Predictions of a model fitted to DFT for real and hypothetical materials (not simulated directly)

CuCrO4 (P2/c)
functional: ML-PBEsol+U
static dielectric constant ε0: 22.4

NbAgW9O19 (R-3m, No. 166)
functional: ML-DFT (r2SCAN)
modulus of rigidity (G): 70 GPa

Zn4Cd2InCuTe8(110) surface (C2/c, No. 15)
functional: ML-DFT (r2SCAN)
IP: 5.14 eV

Mg2SiS4(100) surface (Pnma, No. 62)
functional: ML-DFT (r2SCAN)
IP: 6.80 eV

BeVTe2(100) surface (P21/c, No. 14)
functional: an ML model of the study of adsorption in HSE06 (starting from r2SCAN's structures)
energy of sulfur adsorption with the Heyd–Scuseria–Ernzerhof (HSE06) functional: 0.45 eV

amorphous Ca0.7Ga0.3O0.99N0.11 on 4H-SiC
functional: ML-r2SCAN with hybrid band edges
remark: a learned potential made the glass; this method failed a lab check
barrier height for electrons going from 4H-SiC to Ca0.7Ga0.3O0.99N0.11: -0.71 eV

junction between ZnTe and Hg0.6875Cd0.3125S0.6875Te0.3125 (substrate: AlAs0.3125Sb0.6875(001))
functional: ML-HSE06+SOC
remark: this method failed a lab check
barrier height for holes going from ZnTe to Hg0.6875Cd0.3125S0.6875Te0.3125: 0.24 eV

AlTi3C2 (P4/mmm, No. 123)
functional: ML-DFT (r2SCAN)
predicted Eg: 0.00 eV

LaTi7CoSi8 (P-1, No. 2)
functional: ML-DFT (r2SCAN)
intrinsic resistivity at 300 K: 77 micro-ohm cm

Sc5Si3 on top of 6H-SiC (0001)
functional: ML-DFT (r2SCAN)
interface energy per unit area: 1.60 J/m2

Ce (001) coating on MoN-ended MoN (11−20) (δ-MoN type)
functional: ML-r2SCAN+rVV10
remark: this method failed a lab check
work of separation W_sep: 3.77 J/m2

ω-hafnium, dilute limit of Cu doping
functional: ML-DFT (r2SCAN)
solution energy relative to the elemental solute: 0.66 eV

Ge25S51Te24 glass
functional: ML-r2SCAN+rVV10
remark: a learned potential made the glass
elastic modulus: 15.9 GPa

46.5HfO2-14.8Al2O3-14.2La2O3-24.5SiO2 glass (mol%)
functional: ML-DFT (r2SCAN)
remark: a learned potential made the glass
DC dielectric constant: 14.6

YGe3 (010)/Y2Si2O7 (110)
functional: ML-r2SCAN+rVV10 with HSE06 band edges
remark: this method failed a lab check
electron injection barrier: 1.21 eV

MgInGeAs3 (Cm), Sb on Ge's site
functional: ML-r2SCAN+rVV10 with HSE06 band edges
remark: further charges may be stable
trap level Et − Ev (+/0): 0.53 eV

CdSe0.6875Te0.3125/GaSb on GaSb(110)
functional: ML-HSE06+SOC
remark: this method failed a lab check
barrier height for electrons going from CdSe0.6875Te0.3125 to GaSb: 0.50 eV

Fm-3m HfN(100) on Pbca ZnAs(010)
functional: ML-r2SCAN+rVV10
remark: this method failed a lab check
work of separation W_sep: 1.47 J/m2

Mn2GaN (P-1, No. 2), neutral nitrogen vacancy, N-rich
functional: ML-DFT (r2SCAN)
formation energy: 1.46 eV

LiBiF6 (R-3)
functional: ML-hybrid DFT (HSE06)
electronic dielectric constant: 2.24

V2Fe4BSi(0001) surface (R-3m, No. 166)
functional: ML-DFT (r2SCAN)
work function Φ: 4.71 eV

61SiO2-26HfO2-13MgO glass (mol%)
functional: ML-r2SCAN+rVV10
remark: a learned potential made the glass
density: 4.16 g cm⁻³

Im-3m Li(110) on Ccce AuSn4(110)
functional: ML-r2SCAN+rVV10
remark: this method failed a lab check
work of separation W_sep: 1.64 J/m2

HfPd(100) surface (Pnma, No. 62)
functional: ML-DFT (r2SCAN)
work function Φ: 4.05 eV